Estimated by a model fitted to DFT

When the F-on-C substitution next to Mn at an interstitial site in 4H-SiC is calculated with surrogate HSE06 (remark: shallow levels aren't counted), the transition level above valence band (+2/+1) is 1.49 eV.

We ran ML-HSE06 on interstitial Cl next to interstitial F in sinoite (Si2N2O) (remark: shallow levels aren't counted) and found that its E(+1/0) − E_VBM is 0.23 eV.

We ran estimated HSE06 on the nearest-neighbour configuration of the Ba-on-Hf substitution and La on the Hf sublattice in monoclinic HfO2 (P21/c) (remark: shallow levels aren't counted) and found that its E(-1/-3) − E_VBM is 1.86 eV.

We ran surrogate HSE06 on an interstitial N atom and a single Sn atom replacing C on neighbouring sites in diamond (remark: shallow levels aren't counted) and found that its location of ε(+1/0) above the valence band edge is 1.98 eV.

We ran ML-predicted HSE06 on Cd on Ga's site next to Fe on Ga's site in CuAu-type InGaAs2 (an ordered alloy) (remark: shallow levels aren't counted) and found that its 0/-1 level relative to the VBM is 0.14 eV.

We ran ML-HSE06 on interstitial C next to interstitial Cu in wurtzite BeO (P63mc) (remark: shallow levels aren't counted) and found that its ε(0/-1) above the valence band maximum is 5.45 eV.

We ran estimated HSE06 on a complex of indium at a zirconium site and lithium substituting for zirconium in monoclinic ZrO2 (P21/c) (remark: shallow levels aren't counted) and found that its -1/-2 thermodynamic level (from VBM) is 1.38 eV.

We ran ML-estimated HSE06 on the C_Zn-Mo_Zn complex in zinc-blende ZnS (F-43m) (remark: shallow levels aren't counted) and found that its thermodynamic charge transition level (+2/+1) from the valence band is 1.26 eV.

When Mg substituting for Mo and one Ca atom in place of a host Mo atom on neighbouring sites in bulk 2H-MoS2 is calculated with estimated HSE06 (remark: shallow levels aren't counted), the ε(0/-1) referenced to the valence band edge is 0.4 eV.

We ran ML-predicted HSE06 on one Fe atom in an interstitial position in the first coordination shell of an interstitial K atom in alpha-quartz SiO2 (P3221) (remark: shallow levels aren't counted) and found that its ε(+3/+2) referenced to the valence band edge is 0.88 eV.

We ran ML-HSE06 on Cd occupying one Sr site as a nearest neighbour of a vacancy on the Ti sublattice in tetragonal SrTiO3 (remark: shallow levels aren't counted) and found that its ε(0/-4) − E_V is 1.25 eV.

We ran ML-HSE06 on one Mg atom in place of a host Ga atom as a nearest neighbour of a single Ti atom replacing Ga in zinc-blende GaAs (remark: shallow levels aren't counted) and found that its transition level above valence band (0/-1) is 0.98 eV.

When the nearest-neighbour configuration of As at a site normally held by Ge and O at an interstitial site in zinc-blende SiGe (an ordered alloy) is calculated with ML-estimated HSE06 (remark: shallow levels aren't counted), the transition level above valence band (+1/-1) is 1.09 eV.

When silicon substituting for aluminum beside phosphorus replacing an oxygen atom in α-Al2O3 is calculated with estimated HSE06 (remark: shallow levels aren't counted), the +4/+3 charge-state transition energy above the VBM is 1.51 eV.

When the Zn_Si substitutional defect paired with one N atom in an interstitial position at nearest-neighbour distance in c-Si is calculated with ML-estimated HSE06 (remark: shallow levels aren't counted), the thermodynamic charge transition level (0/-1) from the valence band is 0.48 eV.

We ran ML-estimated HSE06 on the Ga_Si-Y_Zr complex in zircon, ZrSiO4 (remark: shallow levels aren't counted) and found that its -1/-2 charge-state transition energy above the VBM is 1.16 eV.

When Be on Al's site next to interstitial Al in wurtzite AlN is calculated with surrogate HSE06 (remark: shallow levels aren't counted), the transition level for +2/0 relative to the VBM is 4.46 eV.

When P at an In site next to substitutional Ti on the In sublattice in bixbyite In2O3 is calculated with ML-estimated HSE06 (remark: shallow levels aren't counted), the (+3/+1) level measured from the valence band maximum is 2.3 eV.

We ran estimated HSE06 on the In-on-B substitution as a nearest neighbour of an empty N lattice site in c-BN (remark: shallow levels aren't counted) and found that its energy of the +3/+2 transition above the valence band top is 0.4 eV.

When the 1NN complex of a single O atom replacing As with substitutional P on the As site in cubic AlAs is calculated with ML-estimated HSE06 (remark: shallow levels aren't counted), the location of ε(+1/-1) above the valence band edge is 1.29 eV.

We ran ML-estimated HSE06 on Al substituting for W paired with Ta in place of one W atom in bulk 2H-WS2 (remark: shallow levels aren't counted) and found that its transition level above valence band (-1/-2) is 0.35 eV.

We ran surrogate HSE06 on La on Si's site next to Re on Hf's site in zircon-type HfSiO4 (remark: shallow levels aren't counted) and found that its ε(+2/+1) − E_V is 2.17 eV.

When the nearest-neighbour configuration of Ta occupying one Sc site and F substituting for O in bixbyite Sc2O3 is calculated with surrogate HSE06 (remark: shallow levels aren't counted), the ε(-1/-2) above the valence band maximum is 5.56 eV.

We ran estimated HSE06 on the nearest-neighbour pair of the Ca-on-La substitution and substitutional Mo on the La site in hexagonal La2O3 (remark: shallow levels aren't counted) and found that its transition level for -2/-3 relative to the VBM is 4.82 eV.

We ran surrogate HSE06 on Li on Zn's site next to interstitial N in wurtzite ZnO (remark: shallow levels aren't counted) and found that its +2/+1 thermodynamic level (from VBM) is 0.08 eV.

We ran estimated HSE06 on a complex of B in place of one Ti atom and S on the O site in rutile TiO2 (remark: shallow levels aren't counted) and found that its position of the +5/+3 level above the VBM is 1.3 eV.

We ran ML-HSE06 on the nearest-neighbour configuration of one F atom in an interstitial position and substitutional Li on the Zn site in cubic ZnTe (remark: shallow levels aren't counted) and found that its transition level above valence band (-1/-2) is 0.67 eV.

We ran estimated HSE06 on Ni at an interstitial site as a nearest neighbour of Hf substituting for Ge in α-quartz GeO2 (P3121) (remark: shallow levels aren't counted) and found that its transition level above valence band (+1/0) is 2.87 eV.

When Ti on the Sn sublattice and K substituting for Sn on neighbouring sites in litharge-type SnO is calculated with estimated HSE06 (remark: shallow levels aren't counted), the thermodynamic charge transition level (0/-1) from the valence band is 0.12 eV.

When a vanadium interstitial paired with a N self-interstitial in wurtzite GaN is calculated with ML-hybrid DFT (HSE06) (remark: shallow levels aren't counted), the transition level above valence band (+3/+2) is 0.37 eV.

When the Mg_Zr substitutional defect next to interstitial Be in HfZrO4 (Pc) (an ordered alloy) is calculated with estimated HSE06 (remark: shallow levels aren't counted), the 0/-2 level relative to the VBM is 4.94 eV.

We ran ML-predicted HSE06 on the nearest-neighbour pair of Be at a site normally held by Al and one N atom in place of a host O atom in rhombohedral LaAlO3 (remark: shallow levels aren't counted) and found that its +6/+4 thermodynamic level (from VBM) is 0.07 eV.